Properties predicted by machine learning for known or invented materials (not first-principles results).

Formula	Symmetry	Case	Method	Remark	ε(0/1-) − E$_{v}$ [eV]
MgZnSe$_{2}$	#8	Zr atom occupying a Mg lattice site (ZrMg)	ML-r2SCAN+rVV10 with HSE06 band edges	further charges may be stable	3.1